Compound & Symmetry & Theory & Average sound velocity [km s⁻¹] \\
\hline
Ag2Mg2PdPt2Zn & P-4m2 & ML-r²SCAN & 2.18 \\
Ag₂Ga₅Mn & I4/mmm & ML-r²SCAN & 2.11 \\
V2CrRu9 & Pmma & ML-r²SCAN & 4.03 \\
Al₄Cu₂LaNb₄Ni₂ & I4/mmm & ML-r²SCAN & 3.62 \\
C₃N₃Y₇ & P6₃mc & ML-r²SCAN & 3.97 \\
IrRhSn₂Y₆ & R3 & ML-r²SCAN & 2.36 \\
Cu3ZnO4 & P-6m2 & ML-r²SCAN & 2.79 \\
Y2RhSn6 & Pmm2 & ML-r²SCAN & 2.54 \\
CaLaSn2 & Cmcm & ML-r²SCAN & 2.61 \\
B₃Zr₇ & P6₃mc & ML-r²SCAN & 3.50 \\
IrPtTi₆ & I4₁/amd & ML-r²SCAN & 3.13 \\
Ag₃Cs₂Rb₄S₁₂Ta₃ & P1 & ML-r²SCAN+rVV10 & 1.52 \\